A fitted model's guesses for real and hypothetical materials (not first-principles results):

compound  space group  case  functional  remark  result
cubic Ge(110) with a monoclinic TaSb<sub>2</sub>(001) overlayer, lattice match 2  -  -  ML-r2SCAN+rVV10  this method failed a lab check  work of separation 2.37 J/m²
amorphous V79Zr21 oxynitride with 5% N  -  -  ML-r2SCAN+rVV10  a learned potential made the glass  formation energy -2.81 eV/atom
orthorhombic CaSi (calcium monosilicide)  Pnma, #62  (210) face  ML-r²SCAN  -  surface energy 0.77 J/m²
Ba3Ca9Sc4Al4Sb16  Cm  -  ML-r²SCAN  -  formation energy -1.03 eV per atom
orthorhombic HfSi(110)/orthorhombic GeSe(100) interface  -  -  ML-r2SCAN+rVV10 with HSE06 band edges  this method failed a lab check  electron barrier 0.59 eV
trigonal NaLi<sub>2</sub>LaBi<sub>2</sub>  P-3m1, #164  Sc<sub>i</sub> center  an ML model of the study of a defect (r2SCAN+rVV10, against HSE06's band edges)  further charges may be stable  defect's formation energy in mid-gap, under the growth that favours it 1.29 eV
RbK2InV2O8  P-3m1  -  ML-r²SCAN  -  predicted band gap 3.99 eV
rhombohedral Ca<sub>4</sub>IrO<sub>6</sub> (11-20) surface  R-3c, #167  from the bulk band edges  ML-r²SCAN  -  ionization energy 2.97 eV